Surrogate-model predictions

ML-HSE06 run on hexagonal La2O3, complex of a missing La atom and an extra, interstitial Ni atom (remark: shallow levels aren't counted) finished: ε(-1/-2) − E_V = 2.89 eV